crystal & symmetry & theory & rms Fermi velocity ⟨v_F²⟩^(1/2) [×10⁵ m/s] \\
\hline
Ca-Ir-Ga-Al compound CaIrGa3Al & Pmma & ML-r²SCAN & 7.1 \\
Rh5PdGa4 & P4/mmm & ML-r²SCAN & 4.0 \\
Au-Rh-Al compound Au2Rh3Al4 & Fmmm & ML-r²SCAN & 6.9 \\
Mg7Ge (magnesium germanide) & P-3 & ML-r²SCAN & 7.9 \\
Pd3H2 (palladium hydride) & Immm & ML-r²SCAN & 7.0 \\
Zn-In-Fe-Co compound ZnInFeCo11 & P-6 & ML-r²SCAN & 4.0 \\
Ba-Zn-In compound Ba4Zn2In & R-3m & ML-r²SCAN & 3.2 \\
SrCa5Pd6 & Immm & ML-r²SCAN & 6.8 \\
Sc2ZrMg3 & Cmmm & ML-r²SCAN & 2.7 \\
Er-Zr-Co compound ErZrCo4 & F-43m & ML-r²SCAN & 2.9 \\
Nb3CSe3 & P21/m & ML-r²SCAN & 3.6 \\
Sr-Ni-Zn-Sn compound Sr2NiZn6Sn & P-6m2 & ML-r²SCAN & 5.0 \\
CuNi2Ir & P4/mmm & ML-r²SCAN & 4.2 \\
NbInCu3Te6 (niobium indium copper telluride) & R-3m & ML-r²SCAN & 3.2 \\
ordered Zr0.25Hf0.75 & Pmm2 & ML-r²SCAN & 4.7 \\
TiCu4Si3 (titanium copper silicide) & P4/mmm & ML-r²SCAN & 5.3 \\
La-Cu-Pt-Ga compound LaCuPtGa2 & P4/nmm & ML-r²SCAN & 4.9 \\
Ta5WAs2 (tantalum tungsten arsenide) & Immm & ML-r²SCAN & 4.1 \\
Ta2MoIr & Fm-3m & ML-r²SCAN & 4.5 \\
Mg-Ti-Ca compound MgTi2Ca9 & P-3m1 & ML-r²SCAN & 2.0 \\
Rh-In compound Rh11In & I41/amd & ML-r²SCAN & 2.9 \\
Hf-Sc-In-Mo compound Hf3Sc15In15Mo & Imm2 & ML-r²SCAN & 2.0 \\
Pd-Mn-Ga compound PdMn5Ga7 & P41 & ML-r²SCAN & 2.4 \\
Zr4FeSe (zirconium iron selenide) & I422 & ML-r²SCAN & 2.1 \\
RhNAs2 & I-42d & ML-r2SCAN+rVV10 & 3.5 \\
La-Cu-Zn-Pt compound La2Cu3ZnPt4 & P-4m2 & ML-r²SCAN & 5.2 \\
Sr-Ca-Cu compound SrCa2Cu & P4/mmm & ML-r²SCAN & 4.8 \\
Ba-Ag-Au compound BaAg2Au2 & Pnma & ML-r²SCAN & 6.2 \\
Ti-Ga-Ni-Pd compound Ti30Ga3Ni5Pd2 & F-43m & ML-r²SCAN & 1.1 \\
Sr-Pt-Al compound SrPt3Al2 & P6/mmm & ML-r²SCAN & 10 \\
Ca-Y-In-Ga compound CaYInGa & F-43m & ML-r²SCAN & 7.3 \\
Hf-Ir-Zn compound Hf3Ir2Zn & P4/mmm & ML-r²SCAN & 5.1 \\